compound  space group  functional  result
tetragonal Zr2Pt2FeMnTi2  P-4m2  ML-DFT-r2SCAN  N(E_F) with SOC 0.7 per eV per atom
monoclinic AgLaP4O12  P2_1/c  ML-r2SCAN+SOC  r2SCAN+SOC band gap 4.3 eV
KRb3Tl4F16  Pnnm  ML-r2SCAN shifted to the HSE06 gap  ideal solar cell efficiency for a 0.5 μm thick absorber with direct absorption only 0 %
orthorhombic HgZn3Ra16Sb4  Cmmm  ML-DFT-r2SCAN  abs. cross section per particle volume (small sphere in water, 700–1350 nm) 9 μm²/μm³
K2Zr6Ti3GeO21  P1  ML-r2SCAN shifted to the HSE06 gap  direct absorption onset at α = 1 μm⁻¹ 5.1 eV
trigonal SnSi3O8  P3_221  ML-DFT-r2SCAN  hole DOS mass m_dh 14 m₀
Ac2Se3  P21/m  ML-r2SCAN+rVV10 shifted to the HSE06 gap  absorption coefficient at 589 nm from direct transitions 0 per μm
monoclinic MnSb4S8  C2/m  ML-DFT-r2SCAN  second-order elastic constant C66 24 GPa
orthorhombic RhCoZr2  Pmn2_1  ML-DFT-r2SCAN  imaginary dielectric function ε_2 (interband only) at 0.5 eV 65
trigonal ScRhDy  P-3m1  ML-DFT-r2SCAN  sound velocity v_T (shear mode) 1.7 km/s
orthorhombic Ba4Te3S  Pmmm  ML-r2SCAN+rVV10  effective hole mass along the crystallographic c axis 1.0 m₀
cubic InPtPdMg  F-43m  ML-DFT-r2SCAN  N(E_F) with SOC 0.36 per eV per atom